{"formula": "cubic K₂YPuO₆", "sg": "Fm3̄m", "xc": "ML-r2SCAN+U", "hole mass [m_e]": 3.02}
{"formula": "Zn2Cd5Si8O22(OLi)2", "sg": "C2/m", "xc": "ML-r2SCAN", "hole mass [m_e]": 5.6}
{"formula": "monoclinic Na₃RuF₆", "sg": "P2₁/c", "xc": "ML-r2SCAN+U", "hole mass [m_e]": 27.0}
{"formula": "rhombohedral Cd₂Zn₅Cl₁₂", "sg": "R3m", "xc": "ML-r2SCAN+rVV10", "hole mass [m_e]": 3.3}
{"formula": "monoclinic SrSnPoO₆", "sg": "C2", "xc": "ML-r2SCAN+U", "hole mass [m_e]": 7.0}
{"formula": "monoclinic Mg₂TiAl₂GaO₇", "sg": "P2₁", "xc": "ML-r2SCAN+U", "hole mass [m_e]": 9.5}
{"formula": "triclinic Co₅O₉", "sg": "P1̄", "xc": "ML-r2SCAN+U", "hole mass [m_e]": 4.4}
{"formula": "hexagonal Sm₃WO₆Cl₃", "sg": "P6₃/m", "xc": "ML-r2SCAN+rVV10", "hole mass [m_e]": 2.28}
{"formula": "monoclinic ZnMnF₄", "sg": "Cc", "xc": "ML-r2SCAN+U", "hole mass [m_e]": 11.6}
{"formula": "trigonal CaBeNH", "sg": "P3m1", "xc": "ML-r2SCAN", "hole mass [m_e]": 1.10}
{"formula": "orthorhombic AlAsO₃", "sg": "P2₁2₁2₁", "xc": "ML-r2SCAN+rVV10", "hole mass [m_e]": 3.5}
{"formula": "tetragonal K₅AuO₂Te", "sg": "P4/mmm", "xc": "ML-r2SCAN+rVV10", "hole mass [m_e]": 3.3}
{"formula": "monoclinic LaTl₃Te₆", "sg": "P2₁/m", "xc": "ML-r2SCAN+rVV10", "hole mass [m_e]": 0.60}
{"formula": "CsInBeS2", "sg": "C2", "xc": "ML-r2SCAN", "hole mass [m_e]": 0.85}
{"formula": "KVO3", "sg": "R-3", "xc": "ML-r2SCAN", "hole mass [m_e]": 5.1}
{"formula": "tetragonal Rb₂K₅Au₃O₂", "sg": "I4/mmm", "xc": "ML-r2SCAN", "hole mass [m_e]": 2.00}